Surrogate-model predictions

Fm-3m NiSi2(111) on Fm-3m DyH2(111) by estimated r2SCAN+rVV10 => work of separation 2.56 J m⁻²
Cmc21 WP2(010) on P63/mmc La(0001) by estimated r2SCAN+rVV10 => work of separation 2.97 J m⁻²
P42/mnm IrO2(110) on Pm-3m MgAg(110) by estimated r2SCAN+rVV10 => work of separation 3.29 J m⁻²
Mo(110) [Im-3m] covered by Pr(0001) [P63/mmc] by estimated r2SCAN+rVV10 => work of separation 3.14 J m⁻²
Si(111) [Fd-3m] covered by NbPd3(112) [I4/mmm] by estimated r2SCAN+rVV10 (remark: this method failed a lab check: work of separation) => work of separation 3.38 J m⁻²
LaOBr(001) [P4/nmm] covered by BaAg5(10-10) [P6/mmm] by estimated r2SCAN+rVV10 (remark: this method failed a lab check: work of separation) => work of separation 0.45 J m⁻²
Fd-3m LaNi2(100) on R-3c MgCO3(10-14) by estimated r2SCAN+rVV10 (remark: this method failed a lab check: work of separation) => work of separation 0.76 J m⁻²
CsAu(100) [Pm-3m] covered by V8N(110) [P42/mnm] by estimated r2SCAN+rVV10 (remark: this method failed a lab check: work of separation) => work of separation 1.76 J m⁻²